Calculated results with some random noise added

gallium mononitride, Mg-on-Ga substitution next to Be in an interstitial position | approximate HSE06 hybrid DFT | E_bind (EF at the CBM, energy cost of separating the pair): 1.27 eV